1. CoGaSr [Pnma], cobalt–gallium anti-site defect pair, charge: 0: ML-r2SCAN meta-GGA energy to exchange two nearby atoms 0.63 eV
2. Au6CaPd [P4/mmm]: ML-r2SCAN meta-GGA shear modulus 19.8 GPa
3. amorphous Hf69Co31 oxide: ML-r2SCAN+rVV10 (remark: a learned potential made the glass) formation energy -3.25 eV/atom
4. amorphous Al2O3 with a Ni3Cr overlayer, interfacial oxygen 4.5 nm⁻²: ML-r2SCAN meta-GGA (remark: a learned potential made the glass; this method failed a lab check) effective work function 5.23 eV
5. Sr2Te [I4/mmm], (001) surface: ML-r2SCAN meta-GGA work function 2.22 eV
6. BeLa5NbSi4 [P1], lanthanum–silicon anti-site defect pair, charge: 0: ML-r2SCAN meta-GGA energy to exchange two nearby atoms 3.02 eV
7. As12B15Si5Ta16 [P-6m2], (10-11) slab: ML-r2SCAN meta-GGA adsorption energy of O by r2SCAN -1.75 eV
8. MgNi4O5 [I4/m]: ML-r2SCAN+U bulk modulus 203 GPa